# Machine-learning estimates for possibly hypothetical materials

* cubic stannous sulfide (#215): ML-r2SCAN+D4 direction-averaged phonon thermal conductivity of the isotopically pure crystal at 300 K from the Boltzmann transport equation with r2SCAN 2.11 W/mK
* Ca7MgSe4S4 (P4/nmm), at 300 K: ML-r2SCAN meta-GGA isotopically pure lattice thermal conductivity 8.1 W/mK
* cubic CuIn2O4 (#227): ML-r2SCAN meta-GGA direction-averaged phonon thermal conductivity of the isotopically pure crystal at 300 K from the Boltzmann transport equation with r2SCAN 6.7 W/mK
* orthorhombic ZnAlMoO4 (#74), for T = 300 K: ML-r2SCAN+U isotopically pure lattice thermal conductivity 30.0 W/mK
* monoclinic magnesium orthogermanate (#12): ML-r2SCAN meta-GGA direction-averaged phonon thermal conductivity of the isotopically pure crystal at 300 K from the Boltzmann transport equation with r2SCAN 13.4 W/mK
* tetragonal CaIn2SnSb4 (#121): ML-r2SCAN+rVV10 direction-averaged phonon thermal conductivity of the isotopically pure crystal at 300 K from the Boltzmann transport equation with r2SCAN 1.24 W/mK
* tetragonal K2SrGeS4 (#82): ML-r2SCAN+rVV10 direction-averaged phonon thermal conductivity of the isotopically pure crystal at 300 K from the Boltzmann transport equation with r2SCAN 0.59 W/mK
* MgBe2Se3 (Cc): ML-r2SCAN+rVV10 direction-averaged phonon thermal conductivity of the isotopically pure crystal at 300 K from the Boltzmann transport equation with r2SCAN 22.3 W/mK
* LiAl2PS2 (I-4m2), at 300 K: ML-r2SCAN+rVV10 isotopically pure lattice thermal conductivity 41 W/mK
* orthorhombic Sc2TiMn2CO10 (#55), for T = 300 K: ML-r2SCAN+U isotopically pure lattice thermal conductivity 5.0 W/mK
* triclinic Na3Ca2Y4VO12 (#2), for T = 300 K: ML-r2SCAN meta-GGA isotopically pure lattice thermal conductivity 2.81 W/mK
* Cu2MgSnS4 (I-42m): ML-r2SCAN meta-GGA direction-averaged phonon thermal conductivity of the isotopically pure crystal at 300 K from the Boltzmann transport equation with r2SCAN 6.1 W/mK